ML estimates for known or invented materials.

With ML-DFT-r2SCAN, we obtain for tetragonal LaIr2CrGe in #129 an energy of cohesion of 5.81 eV/atom. With ML-DFT-r2SCAN, we obtain for rhombohedral Ta4In4CSe3 in #160 an energy of cohesion of 5.23 eV/atom. With ML-r2SCAN+rVV10, we obtain for monoclinic AgSe in #12 an energy of cohesion of 2.96 eV/atom. Calculations on Sc4Pd2AgGa in R-3m with ML-DFT-r2SCAN yield an energy of cohesion of 4.43 eV/atom. Calculations on Hf4MnC2S in P-6m2 with ML-DFT-r2SCAN yield an energy of cohesion of 6.84 eV/atom. With ML-DFT-r2SCAN, we obtain for orthorhombic IrAlSi in #31 an energy of cohesion of 5.82 eV/atom. Calculations on tetragonal TaReAlGa in #129 with ML-DFT-r2SCAN yield an energy of cohesion of 5.78 eV/atom. With ML-r2SCAN+rVV10, we obtain for monoclinic Al4Ga4SiGeTe3As4 in #3 an energy of cohesion of 3.67 eV/atom. Calculations on cubic NiGa2 in #229 with ML-DFT-r2SCAN yield an energy of cohesion of 3.74 eV/atom. With ML-DFT-r2SCAN, we obtain for rhombohedral NiInGe in #160 an energy of cohesion of 3.77 eV/atom. Calculations on tetragonal RbBiGeS4 in #126 with ML-r2SCAN+rVV10 yield an energy of cohesion of 3.51 eV/atom. Calculations on ScCrPd2 in C2/m with ML-DFT-r2SCAN yield an energy of cohesion of 4.52 eV/atom. With ML-r2SCAN+rVV10, we obtain for rhombohedral Ba2TiAl in #160 an energy of cohesion of 3.32 eV/atom. With ML-DFT-r2SCAN, we obtain for orthorhombic Zr10ScZn3 in #69 an energy of cohesion of 4.73 eV/atom. Calculations on orthorhombic Ni2Rh2Ti in #65 with ML-DFT-r2SCAN yield an energy of cohesion of 5.43 eV/atom. Calculations on monoclinic BiTe4Se7 in #8 with ML-r2SCAN+rVV10 yield an energy of cohesion of 2.66 eV/atom. Calculations on tetragonal Na2Ta11N13 in #115 with ML-DFT-r2SCAN yield an energy of cohesion of 7.07 eV/atom. Calculations on Hf3V4Cu2 in P-1 with ML-DFT-r2SCAN yield an energy of cohesion of 5.16 eV/atom. With ML-DFT-r2SCAN, we obtain for MgGa2SnP4 in P-42m an energy of cohesion of 3.44 eV/atom. Calculations on Ni5PdTe4 in I4/m with ML-r2SCAN+rVV10 yield an energy of cohesion of 4.02 eV/atom. Calculations on tetragonal Tc2Fe3Ge in #141 with ML-DFT-r2SCAN yield an energy of cohesion of 5.01 eV/atom. With ML-r2SCAN+rVV10, we obtain for triclinic ordered Zr1.5Ti0.5Cu2Ge2Te7 in #2 an energy of cohesion of 3.95 eV/atom. With ML-DFT-r2SCAN, we obtain for cubic Rb2K2ZrPo4 in #195 an energy of cohesion of 2.95 eV/atom. With ML-DFT-r2SCAN, we obtain for monoclinic Sn2VO4 in #8 an energy of cohesion of 5.10 eV/atom.